At the ML-r2SCAN+rVV10 with HSE06 band edges level, a missing phosphorus atom in Nb2PSe10 (Pc, No. 7) (remark: further charges may be stable) shows a transition level above valence band (0/-1) of 0.80 eV.
According to ML-r2SCAN with HSE06 band edges, C on Ca's site in Ca4TiO6 (Cm) (remark: further charges may be stable) has a transition level above valence band (0/-1) of 3.95 eV.